Estimated by a model fitted to DFT

When the Y-As pair (Y_{Hf}–As_{O}) in monoclinic hafnium oxide [P2_1/c] is calculated with ML-HSE06 hybrid DFT (remark: shallow levels aren't counted), the ε(2+/4+) − E_v is 1.94 eV.